Values estimated by a neural network for possibly hypothetical materials

- orthorhombic Sr2Ta2O7(010)/rhombohedral NaInSe2(11-20), fit 2: ML-r2SCAN+rVV10 interface dipole -0.4 eV
- full-Heusler Co2FeGa(110)/cubic PbS(111): ML-r2SCAN+rVV10 interface dipole 1.3 eV
- tetragonal Zn3P2(001)/cubic AlP(110): ML-r2SCAN+rVV10 interface dipole -0.7 eV
- cubic SrTiO3(110)/cubic BaSe(100), fit 2: ML-r2SCAN+rVV10 interface dipole 0.4 eV
- cubic AgCl(100)/tetragonal La2O2Te(101): ML-r2SCAN+rVV10 interface dipole 2.4 eV
- trigonal MgO2H2(0001)/orthorhombic CaH2(001): ML-r2SCAN+rVV10 interface dipole -1.7 eV
- 3C-Ag(100)/monoclinic Zn2V2O7(021): ML-r2SCAN+rVV10 interface dipole -1.3 eV
- cubic CdTe(100)/cubic La2Hf2O7(110): ML-r2SCAN+rVV10 interface dipole 1.1 eV
- trigonal SrZn2P2(0001)/cubic BaSnO3(100): ML-r2SCAN+rVV10 interface dipole 0.5 eV
- tetragonal Zn3P2(100)/monoclinic BiVO4(11-1): ML-r2SCAN+rVV10 interface dipole 1.1 eV
- cubic Mg2Sn(111)/cubic MnO(100): ML-r2SCAN+rVV10 interface dipole 0.4 eV
- rhombohedral MoS2(0001)/tetragonal Ca3BN3(110): ML-r2SCAN+rVV10 interface dipole 1.8 eV
- body-centered cubic Ra(110)/chalcopyrite AgAlTe2(110): ML-r2SCAN+rVV10 interface dipole -1.8 eV
- cubic Laves phase YRh2(110)/TiO2(101) [I41/amd]: ML-r2SCAN+rVV10 interface dipole -1.4 eV
- P-6m2 NbN(10-10) on Immm Na2PtO2(001), fit 3: ML-r2SCAN+rVV10 interface dipole 2.8 eV
- tetragonal CuAu(101)/tetragonal BaTiO3(100): ML-r2SCAN+rVV10 interface dipole 0.6 eV
- wolframite-type InNbO4(110)/cubic NaCl(100): ML-r2SCAN+rVV10 interface dipole 0.6 eV
- cubic GaN(100)/orthorhombic Ba2ZnSb2(010): ML-r2SCAN+rVV10 interface dipole 2.8 eV
- orthorhombic FeAl6(100)/tetragonal BaTe2(100): ML-r2SCAN+rVV10 interface dipole -0.3 eV
- R-3m YOF(01-12) on F-43m BN(110): ML-r2SCAN+rVV10 interface dipole -2.0 eV
- trigonal Sb2Te(0001)/TiO2(101) [I41/amd]: ML-r2SCAN+rVV10 interface dipole -0.7 eV
- tetragonal NbAs(103)/L-Mg2NF(001): ML-r2SCAN+rVV10 interface dipole 1.7 eV
- NaCl-type LiI(110)/t-ZrO2(100): ML-r2SCAN+rVV10 interface dipole 1.2 eV
- orthorhombic inverse perovskite Sr3SiO(010)/cubic BaSnO3(110), fit 2: ML-r2SCAN+rVV10 interface dipole -2.1 eV